Estimates for ideal, clean interfaces

ML-r2SCAN+rVV10 predicts that Pnma ThSe2(100) on F-43m AlSb(110) has a W_sep of 0.45 J m⁻².
ML-r2SCAN+rVV10 predicts that Nb3Se4(11-20) [P63/m] grown on RuO2(101) [P42/mnm] has a W_sep of 1.03 J m⁻².
ML-r2SCAN+rVV10 gives Mo2GaC(10-10) [P63/mmc] grown on CaO2H2(0001) [P-3m1] (remark: this method failed a lab check: work of separation) a W_sep of 0.34 J m⁻².
ML-r2SCAN+rVV10 gives Co2MnGa(110) [Fm-3m] grown on La2TiO5(001) [Pnma] (remark: this method failed a lab check: work of separation) a W_sep of 1.87 J m⁻².
ML-r2SCAN+rVV10 gives BaPd(010) [Cmcm] grown on Bi12SiO20(100) [I23] (remark: this method failed a lab check: work of separation) a W_sep of 1.28 J m⁻².
ML-r2SCAN+rVV10 predicts that Hf2Ge(112) [I4/mcm] grown on K2Pt(111) [Fm-3m] (remark: this method failed a lab check: work of separation) has a W_sep of 1.85 J m⁻².
ML-r2SCAN+rVV10 gives R-3m RbLaO2(0001) on C2/c BiVO4(110) a W_sep of 0.55 J m⁻².
ML-r2SCAN+rVV10 predicts that the Li2O(111)–Sr(111) interface (remark: this method failed a lab check: a work of adhesion's change between two substrates) has a W_sep of 0.27 J m⁻².
ML-r2SCAN+rVV10 predicts that NbN(100) [Fm-3m] grown on ScSi(010) [Cmcm] has a W_sep of 1.76 J m⁻².
ML-r2SCAN+rVV10 gives Au(001) on Sr-ended SrZrO3(101) (orthorhombic perovskite structure) (remark: this method failed a lab check: a work of adhesion's change between two substrates) a W_sep of 0.92 J m⁻².
ML-r2SCAN+rVV10 predicts that Pt(100) [Fm-3m] grown on Nb5Si3(110) [I4/mcm] has a W_sep of 5.7 J m⁻².
ML-r2SCAN+rVV10 gives TiGe2(111) [Fddd] grown on Pd20Te7(11-20) [R-3] a W_sep of 2.45 J m⁻².
ML-r2SCAN+rVV10 predicts that Ti2N(210) [P42/mnm] grown on TaNi2(001) [I4/mmm] has a W_sep of 4.09 J m⁻².
ML-r2SCAN+rVV10 gives Si2N2O(110) [Cmc21] grown on GeAsSe(001) [Pnna] a W_sep of 0.67 J m⁻².
ML-r2SCAN+rVV10 predicts that LaSn3(111) [Pm-3m] grown on Au(100) [Fm-3m] has a W_sep of 2.18 J m⁻².
ML-r2SCAN+rVV10 predicts that Fm-3m LiF(100) on Fd-3m CoAl2O4(100) has a W_sep of 0.8 J m⁻².
ML-r2SCAN+rVV10 predicts that Au(111) on Si-ended Mo3Si(110) (A15 structure) (remark: this method has passed no lab check, and failed one on pairs that react) has a W_sep of 2.59 J m⁻².
ML-r2SCAN+rVV10 predicts that Mg(0001) [P63/mmc] grown on V3S(110) [I-42m] has a W_sep of 1.82 J m⁻².
ML-r2SCAN+rVV10 predicts that Pm-3m TbMg(110) on Ia-3 Y2O3(110) (remark: this method failed a lab check: work of separation) has a W_sep of 1.46 J m⁻².
ML-r2SCAN+rVV10 predicts that LuRh2(111) [Fd-3m] grown on TmTl(100) [Pm-3m] has a W_sep of 3.87 J m⁻².
ML-r2SCAN+rVV10 gives Fm-3m Cs2PbCl6(111) on P-3m1 MgI2(0001) a W_sep of 0.19 J m⁻².
ML-r2SCAN+rVV10 gives TaNi3(100) [Pmmn] grown on Ta(100) [Im-3m] a W_sep of 4.51 J m⁻².
ML-r2SCAN+rVV10 gives C2/m TiO(201) on R-3m RbTbSe2(10-11) (remark: this method failed a lab check: work of separation) a W_sep of 1.13 J m⁻².
ML-r2SCAN+rVV10 gives NiAs(10-10) [P63/mmc] grown on Nb3Si2(100) [P4/mbm] a W_sep of 2.96 J m⁻².